Predictions of a model fitted to DFT for possibly hypothetical materials:

With ML-DFT-r2SCAN, we obtain for a (20-21) slab of Sr8Ag7SbPd8 (space group P-3m1, #164) an Ead of H using r²SCAN of -0.52 eV.
Calculations on C14H12N6O2 (space group P-1, #2) with ML-DFT-HSE06 yield a predicted VBM–CBM gap of 3.49 eV.
With ML-DFT-r2SCAN, we obtain for CdB2S4 (space group Fdd2, #43) an electron effective mass m* of 0.75 mₑ.
Calculations on a (10-11) slab of CeCr6S8 (space group R-3, #148) with ML-DFT-r2SCAN yield an Ead of H using r²SCAN of -0.03 eV.
With ML-DFT-r2SCAN, we obtain for HoZr9Si4 (space group I4/mcm) a plasma energy ħω_p of 2.11 eV.
With ML-r2SCAN with HSE06 band edges, we obtain for a Ga/SiGe (110) Schottky junction (remark: this method failed a lab check) an n-type SBH of 0.89 eV.
With ML-DFT-HSE06, we obtain for Te_In in Sc3InTe6 (space group Cmc21, #36) (remark: further charges may be stable) a (0/-) acceptor level above the valence band of 0.46 eV.
Calculations on V_Sc⁰ in Sc4CuTe3 (space group P4/mmm, #123) (scandium chemical potential at its upper limit) with ML-DFT-r2SCAN yield a ΔEf of 0.72 eV.